compound	space group	theory	formation enthalpy [eV/atom]
Sc5Rh2In4	Pbam	ML-r²SCAN	-0.74
rhombohedral PSSc2	#166	ML-r²SCAN+rVV10	-2.00